# Machine-learning estimates (not simulated directly)

We ran an ML model of a dielectric-dependent hybrid + SOC on a SrxPb1−xTiO3 (x = 0.5)/K0.5Na0.5Ta0.25Nb0.75O3 heterostructure, strained to SrTiO3 (001) (remark: this method failed a lab check) and found that its ΔEc (K0.5Na0.5Ta0.25Nb0.75O3 relative to Sr0.5Pb0.5TiO3) is -0.5 eV. When a PbZrxTi1−xO3 (x = 0.75)/SrSnO3 heterostructure, strained to SrHf0.5Sn0.5O3 (001) is calculated with an ML model of a dielectric-dependent hybrid + SOC (remark: this method failed a lab check), the ΔEc (SrSnO3 relative to PbZr0.75Ti0.25O3) is -0.5 eV. When β-Al0.75In0.5Ga0.75O3/β-Al1.5Ga0.5O3 on β-Ga2O3(001) is calculated with an ML model of a dielectric-dependent hybrid + SOC (remark: this method failed a lab check), the ΔEc (β-Al1.5Ga0.5O3 relative to β-Al0.75In0.5Ga0.75O3) is 1.2 eV. When an YInO3/Ba0.5Pb0.5Sn0.5Ti0.5O3 heterostructure, strained to PbHfO3 (001) is calculated with an ML model of a dielectric-dependent hybrid + SOC (remark: this method failed a lab check), the ΔEc (Ba0.5Pb0.5Sn0.5Ti0.5O3 relative to YInO3) is -0.5 eV. When a KNbO3/PbHfO3 heterostructure, strained to LaAl0.5Y0.5O3 (001) is calculated with an ML model of a dielectric-dependent hybrid + SOC (remark: this method failed a lab check), the ΔEc (PbHfO3 relative to KNbO3) is 1.0 eV. When Sr0.5Pb0.5ZrO3/SrSnO3 on PbHfO3(001) is calculated with an ML model of a dielectric-dependent hybrid + SOC (remark: this method failed a lab check), the ΔEc (SrSnO3 relative to Sr0.5Pb0.5ZrO3) is -1.7 eV. We ran an ML model of a dielectric-dependent hybrid + SOC on SrZr0.75Ti0.25O3/Ba0.5Pb0.5HfO3 on SrTiO3(001) (remark: this method failed a lab check) and found that its ΔEc (Ba0.5Pb0.5HfO3 relative to SrZr0.75Ti0.25O3) is -0.1 eV. When a NaSbO3/BaSnO3 heterostructure, strained to PrScO3 (001) is calculated with an ML model of a dielectric-dependent hybrid + SOC (remark: this method failed a lab check), the ΔEc (BaSnO3 relative to NaSbO3) is 0.8 eV. We ran an ML model of a dielectric-dependent hybrid + SOC on a KTaxNb1−xO3 (x = 0.5)/BaxPb1−xTiO3 (x = 0.5) heterostructure, strained to Ba0.5Sr0.5Sn0.25Ge0.75O3 (001) (remark: this method failed a lab check) and found that its ΔEc (Ba0.5Pb0.5TiO3 relative to KTa0.5Nb0.5O3) is 0.2 eV. We ran an ML model of a dielectric-dependent hybrid + SOC on a BaZrxTi1−xO3 (x = 0.25)/KTaO3 heterostructure, strained to SrTiO3 (001) (remark: this method failed a lab check) and found that its ΔEc (KTaO3 relative to BaZr0.25Ti0.75O3) is 0.1 eV. When Na0.5Ag0.5TaO3/KTa0.5Sb0.5O3 on SrTiO3(001) is calculated with an ML model of a dielectric-dependent hybrid + SOC (remark: this method failed a lab check), the ΔEc (KTa0.5Sb0.5O3 relative to Na0.5Ag0.5TaO3) is 0.9 eV. We ran an ML model of a dielectric-dependent hybrid + SOC on a SrxPb1−xTiO3 (x = 0.5)/AgTaxSb1−xO3 (x = 0.25) heterostructure, strained to LaScO3 (001) (remark: this method failed a lab check) and found that its ΔEc (AgTa0.25Sb0.75O3 relative to Sr0.5Pb0.5TiO3) is -1.1 eV. We ran an ML model of a dielectric-dependent hybrid + SOC on a β-(AlxGa1−x)2O3 (x = 0.25)/β-(AlxGa1−x)2O3 (x = 0.625) heterostructure, strained to β-AlGaO3 (−201) (remark: this method failed a lab check) and found that its ΔEc (β-Al1.25Ga0.75O3 relative to β-Al0.5Ga1.5O3) is 0.7 eV. When β-Al0.5Ga1.5O3/β-Al1.25In0.25Ga0.5O3 on β-AlGaO3(−201) is calculated with an ML model of a dielectric-dependent hybrid + SOC (remark: this method failed a lab check), the ΔEc (β-Al1.25In0.25Ga0.5O3 relative to β-Al0.5Ga1.5O3) is 0.4 eV. When a KxAg1−xNbO3 (x = 0.5)/CaZrxTi1−xO3 (x = 0.75) heterostructure, strained to BaSn0.25Ti0.75O3 (001) is calculated with an ML model of a dielectric-dependent hybrid + SOC (remark: this method failed a lab check), the ΔEc (CaZr0.75Ti0.25O3 relative to K0.5Ag0.5NbO3) is 1.5 eV. When a KTaO3/LaxBi1−xScO3 (x = 0.5) heterostructure, strained to SrZrO3 (001) is calculated with an ML model of a dielectric-dependent hybrid + SOC (remark: this method failed a lab check), the ΔEc (La0.5Bi0.5ScO3 relative to KTaO3) is 0.9 eV. When a β-Al1.25In0.25Ga0.5O3/β-(AlxIn1−x)2O3 (x = 0.75) heterostructure, strained to β-Ga2O3 (010) is calculated with an ML model of a dielectric-dependent hybrid + SOC (remark: this method failed a lab check), the ΔEc (β-Al1.5In0.5O3 relative to β-Al1.25In0.25Ga0.5O3) is 0.1 eV. When a β-AlGaO3/β-Al1.5In0.25Ga0.25O3 heterostructure, strained to β-AlGaO3 (001) is calculated with an ML model of a dielectric-dependent hybrid + SOC (remark: this method failed a lab check), the ΔEc (β-Al1.5In0.25Ga0.25O3 relative to β-AlGaO3) is -0.1 eV. When a LaAlxSc1−xO3 (x = 0.5)/NaTaxNb1−xO3 (x = 0.75) heterostructure, strained to NaTa0.75Nb0.25O3 (001) is calculated with an ML model of a dielectric-dependent hybrid + SOC (remark: this method failed a lab check), the ΔEc (NaTa0.75Nb0.25O3 relative to LaAl0.5Sc0.5O3) is -2.5 eV. We ran an ML model of a dielectric-dependent hybrid + SOC on KNbO3/SrZr0.25Ti0.75O3 on YLuO3(001) (remark: this method failed a lab check) and found that its ΔEc (SrZr0.25Ti0.75O3 relative to KNbO3) is 0.7 eV. When β-Al0.75Ga1.25O3/β-Al0.75In0.25GaO3 on β-Al0.5Ga1.5O3(010) is calculated with an ML model of a dielectric-dependent hybrid + SOC (remark: this method failed a lab check), the ΔEc (β-Al0.75In0.25GaO3 relative to β-Al0.75Ga1.25O3) is -0.3 eV. When β-AlGaO3/β-AlIn0.5Ga0.5O3 on β-Al0.5Ga1.5O3(001) is calculated with an ML model of a dielectric-dependent hybrid + SOC (remark: this method failed a lab check), the ΔEc (β-AlIn0.5Ga0.5O3 relative to β-AlGaO3) is -0.8 eV. When a β-(AlxGa1−x)2O3 (x = 0.625)/β-Al1.25In0.5Ga0.25O3 heterostructure, strained to β-Al1.5Ga0.5O3 (001) is calculated with an ML model of a dielectric-dependent hybrid + SOC (remark: this method failed a lab check), the ΔEc (β-Al1.25In0.5Ga0.25O3 relative to β-Al1.25Ga0.75O3) is -0.9 eV. When CaHf0.5Ti0.5O3/SrHf0.75Ti0.25O3 on Sr0.5Pb0.5Zr0.5Sn0.5O3(001) is calculated with an ML model of a dielectric-dependent hybrid + SOC (remark: this method failed a lab check), the ΔEc (SrHf0.75Ti0.25O3 relative to CaHf0.5Ti0.5O3) is 0.1 eV. When PbHf0.75Ge0.25O3/SrZrO3 on Ba0.5Pb0.5ZrO3(001) is calculated with an ML model of a dielectric-dependent hybrid + SOC (remark: this method failed a lab check), the ΔEc (SrZrO3 relative to PbHf0.75Ge0.25O3) is 1.4 eV. We ran an ML model of a dielectric-dependent hybrid + SOC on a KxNa1−xTaO3 (x = 0.5)/SrZrO3 heterostructure, strained to SrZr0.25Hf0.75O3 (001) (remark: this method failed a lab check) and found that its ΔEc (SrZrO3 relative to K0.5Na0.5TaO3) is 1.8 eV. We ran an ML model of a dielectric-dependent hybrid + SOC on a SrSnO3/SrZrxHf1−xO3 (x = 0.75) heterostructure, strained to SrHfO3 (001) (remark: this method failed a lab check) and found that its ΔEc (SrZr0.75Hf0.25O3 relative to SrSnO3) is 2.0 eV. When a KNbO3/LaScxIn1−xO3 (x = 0.75) heterostructure, strained to PbSnO3 (001) is calculated with an ML model of a dielectric-dependent hybrid + SOC (remark: this method failed a lab check), the ΔEc (LaSc0.75In0.25O3 relative to KNbO3) is 3.4 eV. We ran an ML model of a dielectric-dependent hybrid + SOC on a KNbO3/BaxCa1−xGeO3 (x = 0.5) heterostructure, strained to SrTiO3 (001) (remark: this method failed a lab check) and found that its ΔEc (Ba0.5Ca0.5GeO3 relative to KNbO3) is -0.8 eV. When a β-AlxIn1−xGaO3 (x = 0.75)/β-(AlxGa1−x)2O3 (x = 0.25) heterostructure, strained to β-Al0.25Ga1.75O3 (−201) is calculated with an ML model of a dielectric-dependent hybrid + SOC (remark: this method failed a lab check), the ΔEc (β-Al0.5Ga1.5O3 relative to β-Al0.75In0.25GaO3) is -0.2 eV. When a β-Al0.25In0.25Ga1.5O3/β-Al1.25In0.5Ga0.25O3 heterostructure, strained to β-Al0.25Ga1.75O3 (−201) is calculated with an ML model of a dielectric-dependent hybrid + SOC (remark: this method failed a lab check), the ΔEc (β-Al1.25In0.5Ga0.25O3 relative to β-Al0.25In0.25Ga1.5O3) is 0.5 eV. We ran an ML model of a dielectric-dependent hybrid + SOC on KTa0.25Nb0.75O3/Sr0.5Pb0.5Sn0.75Ti0.25O3 on SrTiO3(001) (remark: this method failed a lab check) and found that its ΔEc (Sr0.5Pb0.5Sn0.75Ti0.25O3 relative to KTa0.25Nb0.75O3) is 1.7 eV.